Estimates from a network trained on simulations for possibly hypothetical materials.

ML-r²SCAN predicts that orthorhombic Y12Co18Sn15Sb5Mo6 [Immm] has a reflectivity (450 nm) of 48.8 %.